MoPd gate electrode on a-HfO₂ / ML-r²SCAN (remark: a learned potential made the glass; this method failed a lab check) / WF_eff: 4.33 eV
Pt₃Ta gate electrode on a-Al₂O₃ / ML-r²SCAN (remark: a learned potential made the glass; this method failed a lab check) / WF_eff: 4.83 eV
crystalline Mo₃AlN₄ gate electrode on a-ZrO₂, with 2 interfacial O atoms per nm² / ML-r²SCAN (remark: a learned potential made the glass; this method failed a lab check) / WF_eff: 4.10 eV
largely disordered Pb₃Ir gate electrode on a-HfO₂ / ML-r²SCAN (remark: a learned potential made the glass; this method failed a lab check) / WF_eff: 4.14 eV
Ta₃Ag gate electrode on a-HfO₂, with 4.5 interfacial O atoms per nm² / ML-r²SCAN (remark: a learned potential made the glass; this method failed a lab check) / WF_eff: 4.00 eV
crystalline Ni₃Ru gate electrode on a-HfSiO₄, with 7 interfacial O atoms per nm² / ML-r²SCAN (remark: a learned potential made the glass; this method failed a lab check) / WF_eff: 6.06 eV
crystalline W₃IrN₄ gate electrode on a-Al₂O₃ / ML-r²SCAN (remark: a learned potential made the glass; this method failed a lab check) / WF_eff: 5.10 eV
Zn₃Ir gate electrode on a-HfO₂, with 2 interfacial O atoms per nm² / ML-r²SCAN (remark: a learned potential made the glass; this method failed a lab check) / WF_eff: 4.28 eV
crystalline NbTaN₂ gate electrode on a-ZrO₂ / ML-r²SCAN (remark: a learned potential made the glass; this method failed a lab check) / WF_eff: 3.89 eV
crystalline HfZrN2 on amorphous HfSiO4 with 2 O/nm² between them / ML-r²SCAN (remark: a learned potential made the glass; this method failed a lab check) / WF_eff: 4.16 eV
AgOs gate electrode on a-Al₂O₃ / ML-r²SCAN (remark: a learned potential made the glass; this method failed a lab check) / WF_eff: 4.08 eV
V₃Co gate electrode on a-HfO₂ / ML-r²SCAN (remark: a learned potential made the glass; this method failed a lab check) / WF_eff: 3.84 eV
Hf₃Co gate electrode on a-HfO₂, with 4.5 interfacial O atoms per nm² / ML-r²SCAN (remark: a learned potential made the glass; this method failed a lab check) / WF_eff: 3.53 eV
GaV on amorphous SiO2 / ML-r²SCAN (remark: a learned potential made the glass; this method failed a lab check) / WF_eff: 4.34 eV
crystalline Ti3YN4 on amorphous HfO2 / ML-r²SCAN (remark: a learned potential made the glass; this method failed a lab check) / WF_eff: 3.54 eV
crystalline TiHfN₂ gate electrode on a-Al₂O₃, with 7 interfacial O atoms per nm² / ML-r²SCAN (remark: a learned potential made the glass; this method failed a lab check) / WF_eff: 5.41 eV
crystalline W₃Y gate electrode on a-HfO₂ / ML-r²SCAN (remark: a learned potential made the glass; this method failed a lab check) / WF_eff: 3.55 eV
crystalline Co₃HfN₄ gate electrode on a-ZrO₂, with 4.5 interfacial O atoms per nm² / ML-r²SCAN (remark: a learned potential made the glass; this method failed a lab check) / WF_eff: 4.72 eV
HfTl on amorphous ZrO2 with 4.5 O/nm² between them / ML-r²SCAN (remark: a learned potential made the glass; this method failed a lab check) / WF_eff: 3.67 eV
Sr3Cd on amorphous HfO2 with 7 O/nm² between them / ML-r²SCAN (remark: a learned potential made the glass; this method failed a lab check) / WF_eff: 3.43 eV
Sb₃Cr gate electrode on a-ZrO₂ / ML-r²SCAN (remark: a learned potential made the glass; this method failed a lab check) / WF_eff: 4.53 eV
crystalline Cu₃ZrC₄ gate electrode on a-ZrO₂, with 4.5 interfacial O atoms per nm² / ML-r²SCAN (remark: a learned potential made the glass; this method failed a lab check) / WF_eff: 3.93 eV
BaTl on amorphous Al2O3 / ML-r²SCAN (remark: a learned potential made the glass; this method failed a lab check) / WF_eff: 3.28 eV
crystalline IrMo gate electrode on a-SiO₂ / ML-r²SCAN (remark: a learned potential made the glass; this method failed a lab check) / WF_eff: 4.61 eV